Estimates for ideal, clean interfaces

tetragonal CoPt(001) deposited on TiO$_2$(110) [P4$_2$/mnm]
functional: ML-r2SCAN+rVV10
remark: this method failed a lab check: work of separation
work of separation: 1.54 J/m²

Ir(111) coating on ScB$_2$(10$\bar{1}$1) (aluminium diboride structure)
functional: ML-r2SCAN+rVV10
remark: this method has passed no lab check, and failed one on pairs that react
work of separation: 4.22 J/m²

Pm-3m HfIr3(100) on Pnma BiCuS2(001)
functional: ML-r2SCAN+rVV10
remark: this method failed a lab check: work of separation
work of separation: 2.57 J/m²

Fd-3m Ge(100) on P42/mnm FeGa3(001)
functional: ML-r2SCAN+rVV10
work of separation: 2.08 J/m²

trigonal SiO$_2$(10$\bar{1}$1) deposited on cubic Lu$_2$Ti$_2$O$_7$(110)
functional: ML-r2SCAN+rVV10
work of separation: 1.32 J/m²

tetragonal CuAl$_2$(211) deposited on rhombohedral KTbS$_2$(10$\bar{1}$4)
functional: ML-r2SCAN+rVV10
remark: this method failed a lab check: work of separation
work of separation: 0.94 J/m²

P21/c Bi2O3(010) on I41/amd LuPO4(100)
functional: ML-r2SCAN+rVV10
work of separation: 0.49 J/m²

rhombohedral B$_6$O(10$\bar{1}$1) deposited on cubic KF(100)
functional: ML-r2SCAN+rVV10
work of separation: 0.89 J/m²

cubic CoGa(110) deposited on cubic Pt(111)
functional: ML-r2SCAN+rVV10
work of separation: 3.87 J/m²

cubic Ag(100) deposited on rhombohedral CaCO$_3$(10$\bar{1}$4)
functional: ML-r2SCAN+rVV10
remark: this method failed a lab check: work of separation
work of separation: 0.52 J/m²

Im-3m Mo(110) on P4/mmm MnIr(112)
functional: ML-r2SCAN+rVV10
work of separation: 4.56 J/m²

cubic YB$_6$(110) deposited on orthorhombic Sr$_2$Nb$_2$O$_7$(010)
functional: ML-r2SCAN+rVV10
remark: this method failed a lab check: work of separation
work of separation: 1.96 J/m²

trigonal Ni$_2$In$_3$(01$\bar{1}$1) deposited on rhombohedral NdAlO$_3$(11$\bar{2}$0)
functional: ML-r2SCAN+rVV10
remark: this method failed a lab check: work of separation
work of separation: 0.85 J/m²

hexagonal MnTe(0001) deposited on trigonal Mg$_3$Sb$_2$(0001)
functional: ML-r2SCAN+rVV10
work of separation: 0.52 J/m²

Fm-3m Pb(111) on P-31m Ta2N(10-10)
functional: ML-r2SCAN+rVV10
work of separation: 2.19 J/m²

Pa-3 PdAs2(111) on P63/mmc Zr2InN(0001)
functional: ML-r2SCAN+rVV10
work of separation: 3.84 J/m²

cubic LaSn$_3$(100) deposited on tetragonal TaAs(001)
functional: ML-r2SCAN+rVV10
work of separation: 3.29 J/m²

orthorhombic PdSi(111) deposited on cubic NbN(100)
functional: ML-r2SCAN+rVV10
work of separation: 1.8 J/m²

cubic LuMg(110) deposited on orthorhombic BiTi$_8$O$_7$(010)
functional: ML-r2SCAN+rVV10
work of separation: 2.23 J/m²

orthorhombic Ru$_5$Si$_3$(010) deposited on hexagonal YSi$_2$(10$\bar{1}$1)
functional: ML-r2SCAN+rVV10
work of separation: 3.61 J/m²

cubic V$_3$Sb(111) deposited on hexagonal LaGa$_2$(10$\bar{1}$1)
functional: ML-r2SCAN+rVV10
work of separation: 2.8 J/m²

cubic Fe(110) deposited on orthorhombic Pt$_3$Ge$_2$(100)
functional: ML-r2SCAN+rVV10
work of separation: 3.75 J/m²

tetragonal FePt(001) deposited on hexagonal Hf$_5$Si$_3$(10$\bar{1}$1)
functional: ML-r2SCAN+rVV10
work of separation: 4.16 J/m²

orthorhombic Pd$_2$B(110) deposited on tetragonal Ti$_5$Se$_4$(100)
functional: ML-r2SCAN+rVV10
work of separation: 1.12 J/m²

Cmce Ga(111) on I4/mmm TiH2(101)
functional: ML-r2SCAN+rVV10
work of separation: 1.59 J/m²

tetragonal Nb5Se4(100) on cubic K2PtCl6(100)
functional: ML-r2SCAN+rVV10
remark: this method failed a lab check: work of separation
work of separation: 0.22 J/m²

cubic AuZn(100) deposited on orthorhombic RuAs$_2$(101)
functional: ML-r2SCAN+rVV10
remark: this method failed a lab check: work of separation
work of separation: 2.35 J/m²

Hf(0001) coating on Sr-terminated SrMoO$_3$(001) (cubic perovskite structure)
functional: ML-r2SCAN+rVV10
remark: this method has passed no lab check, and failed one on pairs that react
work of separation: 1.77 J/m²

orthorhombic WTe$_2$(001) deposited on monoclinic Nb$_6$C$_5$(11$\bar{1}$)
functional: ML-r2SCAN+rVV10
work of separation: 1.4 J/m²

NiAl(110) coating on B-terminated Ta$_2$B(001) (CuAl2 structure)
functional: ML-r2SCAN+rVV10
remark: this method has passed no lab check, and failed one on pairs that react
work of separation: 3.59 J/m²

Fe(110) on Sc-ended ScB2(11−21) (aluminium diboride structure)
functional: ML-r2SCAN+rVV10
remark: this method has passed no lab check, and failed one on pairs that react
work of separation: 3.39 J/m²

I4/mmm SrGa4(103) on Fm-3m Co(111)
functional: ML-r2SCAN+rVV10
work of separation: 2.72 J/m²